Calculated results with some random noise added

rutile SnO2 [P42/mnm], complex of F replacing an O atom and a H interstitial | approximate HSE06 | binding energy in the neutral charge state -0.26 eV
α-quartz SiO2, vacancy on the Si site beside Zr replacing a Si atom | approximate HSE06 (remark: Zr_Si–v_Si can rearrange into a lower defect) | binding energy of the pair in charge state -1 4.68 eV